# Neural-network predictions (not first-principles results)

[ML-r2SCAN] ZrRhMgGa (I-4m2, No. 119): minimum unscreened ħω_p over polarizations = 2.63 eV
[ML-r2SCAN] Ca3Tl2Ge3 (Pnma, No. 62): minimum unscreened ħω_p over polarizations = 1.38 eV
[ML-r2SCAN] LaMgCu2Bi2 (P-3m1, No. 164): minimum unscreened ħω_p over polarizations = 2.29 eV
[ML-r2SCAN] HfCo2Pt7 (Cmmm, No. 65): minimum unscreened ħω_p over polarizations = 3.41 eV
[ML-r2SCAN] Hf4V4GaGeC6 (P3m1, No. 156): minimum unscreened ħω_p over polarizations = 1.58 eV
[ML-r2SCAN+rVV10] EuSiSb (P4/nmm, No. 129): minimum unscreened ħω_p over polarizations = 1.57 eV
[ML-r2SCAN] ordered Mn3Ga0.5Al0.5 (P4/mmm, No. 123): minimum unscreened ħω_p over polarizations = 3.25 eV
[ML-r2SCAN] Sr2PdIn3Ga4 (Pm, No. 6): minimum unscreened ħω_p over polarizations = 3.23 eV